Estimates, from a fitted model

Columns: ML-estimated bandgap [electronvolts]; ML-estimated modulus of compression [GPa]
ZnGa1.4Al0.6Se4: 2.73 48.4
Rb0.06K0.94CdSb: 0.41 24.3
B2Gd2SiTe8: 1.01 34.3
Eu0.02Y0.98AsO4 (I4_1/amd): 5.92 137
Cs0.95K0.05Ag5Te3: 0.66 32.1
olivine-type LiNiAsO4: 4.26 95
LaBa3P3 (P6_3/mmc): 0.99 40.0
Si0.059Sn0.0148Ge0.926Pb0.0001: 0.69 74
Rb3PrAg4SnS7: 2.12 32.7
Y2MoBa3O9: 2.70 127
Pr2Sm6NiSn3S19: 1.32 76
B2S2O7: 7.15 22.3
BaMnH9: 2.61 27.2
Nd2Tc2O7: 1.30 170
ScMnSb2O8: 2.77 171
Sb2S1.6Se1.4 (Pnma): 1.39 29.0